Approximate values: calculated results with some random noise added.

The approximate HSE06 value of the binding energy (positive if they attract) (N_B(+1) + Si_B(+1) → N_B–Si_B(+2)) for N on B's site next to Si on B's site in h-BN (P63/mmc) is about -0.9 eV.
If approximate HSE06 is used for a complex of Si substituting for Zr and Y substituting for Zr in monoclinic ZrO2 (P21/c) (remark: some electrons of Si_Zr–Y_Zr(-3) may be the host's own; some electrons of Si_Zr(-2) may be the host's own), the resulting binding energy (positive if they attract) (Si_Zr(-2) + Y_Zr(-1) → Si_Zr–Y_Zr(-3)) is about 0.0 eV.
Q: What is the approximate HSE06 binding energy (positive if they attract) (Ge_Si(0) + Si_C(0) → Ge_Si–Si_C(0)) for Ge on Si's site next to Si on C's site in 4H-SiC (P63mc) (remark: Ge_Si–Si_C(0) can rearrange into a lower defect)? A: about 0.41 eV.
Property: binding energy (positive if they attract) (Fermi level at mid-gap); system: a complex of Be substituting for Ga and a H interstitial defect in wurtzite GaN; approximate HSE06 value: 1.86 eV.
The approximate r2SCAN binding energy (positive if they attract) (C_Si(0) + P_Si(+1) → C_Si–P_Si(+1)) for a complex of a C-on-Si antisite and P substituting for Si in 3C-SiC (F-43m) is about -0.33 eV.
